Predictions of a model fitted to DFT for materials that may not exist (not simulated directly):

formula & symmetry & functional & binding energy of the hole polaron [meV] \\
\hline
BiNbO4 & I41/a & ML-DFT-r2SCAN & 175 \\